The numbers that follow are not calculations or measurements: all are machine-learned estimates of what the specified method would give. Some random noise has been added.

Next is interstitial Fe attached to a monovacancy with three Ge substituted in its first shell in silicon, where ML-predicted HSE06 puts the neutral-interstitial binding energy at 3.5 eV.
In ML-predicted HSE06, the binding energy (energy released when two neutral defects form a neutral pair) associated with a complex of a single Fe interstitial and an extra Ni atom between lattice sites at nearest-neighbour separation in Si is about 1.21 eV.
Estimated association energy (energy released on pairing, with all species neutral) for Ge with a single vacancy sitting right next to substitutional Nb (ML-predicted HSE06): 2.2 eV.
ML-predicted HSE06 puts the pair stabilization energy (energy saved by combining two neutral defects into a neutral complex) for a single Hf atom replacing Ge directly beside an interstitial B atom in SiGe, ordered as zinc blende (the real alloy is random) at about 3.91 eV.
We consider the Zr_Si substitutional defect next to substitutional Re on the Ge site in SiGe, for which the ML-predicted HSE06 binding energy (cost of moving the two defects far apart, all species neutral) is about 1.6 eV.
